Surrogate-model predictions

When a zirconium–lithium defect pair (Zr_{Ga}–Li_{i}) in zinc-blende gallium(III) arsenide (F-43m) is calculated with ML-HSE06, the pairing energy (energy cost of separating the pair) for (Zr_{Ga}-Li_{i})⁰ formed from Zr_{Ga}⁺¹ + Li_{i}⁺¹ + 2 e⁻ is 0.01 eV. When a lutetium–magnesium defect pair (Lu_{Hf}–Mg_{Hf}) in m-hafnia is calculated with ML-predicted HSE06, the pairing energy (energy cost of separating the pair) for (Lu_{Hf}-Mg_{Hf})⁰ formed from Lu_{Hf}⁻¹ + Mg_{Hf}⁺¹ is 0.74 eV.